# Machine-learning estimates for materials that may not exist

[ML-DD-RSH-CAM] Mg₃TeSe₂ (space group Cc, monoclinic), N on the Te site (remark: further charges may be stable): E(1−/0) - E_VBM = 0.8 eV